Estimates for ideal, clean interfaces

crystal, method, remark, interface separation energy [J/m2]
P63/mmc Pm(0001) on R-3 La4Ti3O12(0001), estimated r2SCAN+rVV10, this method failed a lab check: work of separation, 1.54